Note: every value here is a machine-learned estimate of the named method's result; none was calculated or measured. Some random noise has been added.

Modelling the 1NN complex of Mg on the Ga sublattice with the C-on-As substitution in zinc-blende GaAs with estimated HSE06, one finds that the pairing energy (isolated neutral defects minus neutral pair, positive if bound) is 0.4 eV.
Method: estimated HSE06; property: pair binding energy (energy of the isolated neutral defects minus that of the neutral pair); structure: an extra Pt atom between lattice sites adjacent to a single N atom replacing O in Ga2O3; value: 2.5 eV.
Method: estimated HSE06; property: neutral binding energy (referenced to the two isolated neutral defects, positive if pairing is favoured); structure: the 1NN complex of the Nb-on-Ge substitution with the Cr_i defect in SiGe, ordered as zinc blende (the real alloy is random); value: 2.38 eV.
What does estimated HSE06 give for the pair stabilization energy (energy saved by combining two neutral defects into a neutral complex) of a complex of interstitial Pd and Cd occupying one Ti site at nearest-neighbour separation in SrTiO3? about 3.72 eV.
The incremental binding energy (separate cluster and interstitial minus the combined complex, all neutral) obtained with estimated HSE06 for the Ta interstitial attached to a complex of one vacancy and three P on adjoining lattice sites in Ge is 3.33 eV.
The estimated r2SCAN prediction for the best-site segregation energy of a single Sn atom replacing Ge in the interfacial region of VIr3 (relaxed from COD 1538096)/Ge(001) (remark: an idealized interface) is -0.6 eV.
According to estimated r2SCAN, the interface segregation energy (lowest-energy interface site minus semiconductor bulk site) for an interstitial Hf atom at the buried interface of Zr5Ge3 (Mn5Si3 type)-covered Si(111) (remark: an idealized interface) equals -3.0 eV.
Our estimated HSE06 estimate of the neutral complex binding energy for Nb at a site normally held by Be next to Cu substituting for Be in wurtzite BeO is 6.87 eV.
The relaxed work of separation that estimated r2SCAN assigns to an interface holding O at an areal density of 9.2 nm^-2 between Ni(111) and Y2SiO5(-111) (X2 oxyorthosilicate structure) (remark: not checked against measurements) is about 0.7 J/m2.
Entry for the complex formed when a single Au interstitial joins the Al2V cluster in Si: estimated HSE06 attachment energy (one extra neutral interstitial joining a neutral cluster, positive if bound) = about 4.84 eV.
Applied to the nearest-neighbour pair of Cl at an interstitial site and an extra Hf atom between lattice sites in BAs, estimated HSE06 gives the binding energy (separated minus paired, all defects neutral) as about 1.1 eV.
The estimated r2SCAN+rVV10 number for the interfacial work of separation of NiAl(110) bonded to α-MoB-type WB(112) with a sheet density of 1.2e15 Cl atoms per cm² in between (remark: this method has passed no lab check, and failed one on pairs that react) is 1.3 J/m².
With the estimated HSE06 functional, the pair dissociation energy (energy needed to split the neutral pair into isolated neutral defects) for the first-neighbour pair formed by one Ti atom in an interstitial position and interstitial Cu in GaSb (F-43m) works out to 0.6 eV.
The interface segregation energy (referenced to the dopant inside the semiconductor, negative if the best interface site attracts it) that estimated r2SCAN assigns to the H interstitial sitting between the Ta film and the Ge(001) surface (remark: an idealized interface) is -1.04 eV.
For the minimum segregation energy (interface minus semiconductor interior, at the most favourable site) for Zn occupying one Si site sitting between the Hf4CuSi4 film and the Si(110) surface (remark: an idealized interface), the estimated r2SCAN value is -2.29 eV.
